Machine-learning estimates for possibly hypothetical materials (not calculations):

Q: What does ML-r²SCAN+rVV10 give for ScInS<sub>3</sub> in Ama2, #40 (remark: without LO-TO splitting)?
A: The maximum zone-center phonon frequency (no LO-TO splitting) is 369 cm-1.